Estimated by a model fitted to DFT

{"formula": "diamond cubic Si", "sg": "Fd-3m", "case": "Ag on Si's site next to O on Si's site", "xc": "surrogate HSE06", "binding energy with the Fermi level at mid-gap [eV]": 2.48}
{"formula": "diamond-cubic Ge", "sg": "Fd-3m", "case": "nearest-neighbor pair of Ga substituting for Ge and a Cl atom occupying a Ge site", "xc": "ML-HSE06", "defect-pair binding energy for Cl_Ge(+1) + Ga_Ge(-1) → Cl_Ge–Ga_Ge(0) [eV]": 1.03}
{"formula": "zinc-blende GaAs", "case": "one Na atom in an interstitial position as a nearest neighbour of the Na_i defect", "xc": "surrogate HSE06", "stabilization energy of the pair in Na_i(+1) + Na_i(+1) + 2 e⁻ → Na_i–Na_i(0) [eV]": -0.11}
{"formula": "monoclinic ZrO2", "sg": "P21/c", "case": "La on Zr's site next to Zn on Zr's site", "xc": "surrogate HSE06", "binding energy of the complex formed via La_Zr(0) + Zn_Zr(+1) → La_Zr–Zn_Zr(+1) [eV]": 1.23}
{"formula": "α-quartz SiO2", "case": "nearest-neighbor pair of an O interstitial and substitutional N on the O sublattice", "xc": "ML-predicted HSE06", "remark": "shallow levels aren't counted", "thermodynamic charge transition level (+2/+1) from the valence band [eV]": 0.43}
{"formula": "cubic diamond (C)", "case": "Ag on C's site next to Te on C's site", "xc": "ML-HSE06", "complex binding energy for total charge -2 [eV]": 4.37}
{"formula": "bixbyite In2O3", "case": "W on the In sublattice and one Ti atom in place of a host In atom side by side", "xc": "ML-HSE06", "binding energy (Fermi level at the host's own trapped hole's level) [eV]": -0.75}
{"formula": "Ag", "case": "diffusion of Ag-site vanadium via Ag vacancies", "xc": "ML-r²SCAN", "migration barrier [eV]": 0.61}
{"formula": "hafnon, HfSiO4", "case": "C on the Si site next to a N atom occupying an O site", "xc": "estimated HSE06", "remark": "shallow levels aren't counted", "energy of the +2/+1 transition above the valence band top [eV]": 1.78}
{"formula": "corundum (Al2O3)", "case": "Mo on Al's site next to interstitial Cl", "xc": "ML-HSE06", "binding energy (Fermi level at mid-gap) [eV]": 1.19}
{"formula": "4H-SiC", "case": "nearest-neighbor pair of substitutional Al on the Si sublattice and Al at a C site", "xc": "ML-predicted HSE06", "binding energy (positive if they attract) (Al_C(+2) + Al_Si(0) → Al_C–Al_Si(+2)) [eV]": 1.5}
{"formula": "rutile GeO2", "sg": "P42/mnm", "case": "1NN complex of the B-on-Ge substitution with Ga substituting for Ge", "xc": "ML-estimated HSE06", "remark": "shallow levels aren't counted", "0/-1 level relative to the VBM [eV]": 0.88}
{"formula": "BN", "sg": "P63/mmc", "case": "Co interstitial in charge state +2, hexagonal", "xc": "ML-estimated HSE06", "migration barrier [eV]": 0.41}
{"formula": "orthorhombic Si2N2O", "case": "As on O's site next to C on N's site", "xc": "ML-HSE06", "energy lowering upon pairing, As_O(0) + C_N(0) → As_O–C_N(0) [eV]": 0.73}
{"formula": "hexagonal La2O3", "sg": "P-3m1", "case": "C on La's site next to P on O's site", "xc": "surrogate HSE06", "fixed-charge binding energy for C_La(-3) + P_O(-1) → C_La–P_O(-4) [eV]": 1.77}
{"formula": "β-Ga2O3", "case": "substitutional I on the O site immediately neighbouring the Mg_Ga substitutional defect", "xc": "ML-predicted HSE06", "binding energy for all-neutral constituents [eV]": 4.08}